Machine-learning estimates, not calculations

formula  symmetry  case  theory  result
wurtzite AlN  -  Ca_Al-Si_N pair  ML-estimated HSE06  binding energy of the pair in charge state 0 0.86 eV
HfZrO4  Pc  first-neighbour pair formed by La at a site normally held by Hf and one Ag atom in place of a host Hf atom, an ordered alloy  estimated HSE06  binding energy (positive if they attract) (Fermi level at the conduction band's bottom) -0.23 eV
silicon  -  Pt on Si's site next to interstitial Mn  ML-predicted HSE06  binding energy (positive if they attract) (Pt_Si(-1) + Mn_i(+1) → Pt_Si–Mn_i(0)) 1.45 eV
α-quartz SiO2  -  single Cu interstitial adjacent to an empty O lattice site  ML-HSE06  binding energy associated with v_O(+2) + Cu_i(+1) → v_O–Cu_i(+3) -1.45 eV
monoclinic HfO2  -  complex of N occupying one O site and the Sc_Hf substitutional defect at nearest-neighbour separation  surrogate HSE06  charge-neutral pair binding energy 1.64 eV
zinc-blende ZnSe  -  N interstitial next to H at an interstitial site  ML-estimated HSE06  complex binding energy for total charge 0 1.79 eV
ZB GaAs  -  1NN complex of the Mn_i defect with the N interstitial  ML-predicted HSE06  binding energy of the pair in charge state +2 0.98 eV
anatase TiO2  I41/amd  Al on Ti's site next to W on Ti's site  ML-predicted HSE06  binding energy of the complex formed via Al_Ti(0) + W_Ti(+2) → Al_Ti–W_Ti(+2) 0.15 eV
zinc-blende BAs  -  one Nb atom in place of a host B atom and the B vacancy on neighbouring sites  surrogate HSE06  binding energy, neutral complex from neutral partners 2.32 eV
zinc-blende AlAs  -  Li_Al-Zr_Al complex  ML-estimated HSE06  complex binding energy, Li_Al(0) + Zr_Al(+1) → Li_Al–Zr_Al(+1) 0.25 eV
h-BN  P63/mmc  Be occupying one B site in the first coordination shell of the O_i defect  ML-HSE06  neutral complex dissociation energy 1.85 eV
rutile SnO2  P42/mnm  Ge_Sn-Se_O pair  ML-estimated HSE06  energy released by the reaction Ge_Sn(0) + Se_O(+2) → Ge_Sn–Se_O(+2) 0.62 eV
β-Si3N4  -  nearest-neighbor pair of Mn in place of one Si atom and C substituting for N  surrogate HSE06  binding energy for E_F pinned at mid-gap -0.27 eV
4H-SiC  -  one N atom in place of a host C atom immediately neighbouring Sb substituting for C  surrogate HSE06  energy gain upon N_C(+1) + Sb_C(+1) + e⁻ → N_C–Sb_C(+1) 0.18 eV
bixbyite In2O3  -  La_In substitution paired with a La_In substitution  ML-predicted HSE06  complex binding energy for total charge +1 0.16 eV
orthorhombic Si2N2O  -  Na-on-Si substitution adjacent to the Ga-on-N substitution  ML-HSE06  complex binding energy, Ga_N(0) + Na_Si(-3) → Ga_N–Na_Si(-3) 0.87 eV